Values estimated by a neural network for materials that may not exist:

* AgNbSb2S6 (space group P1, no. 1), Ag diffusing interstitially, ion charge: 1, path: the easiest: ML-HSE06 on a learned potential's paths activation barrier for hopping 0.3 eV
* CsBi4Se7 (space group C2/m, no. 12), interstitial Se: ML-HSE06 (remark: further charges may be stable) trap level Et − Ev (+/0) 0.5 eV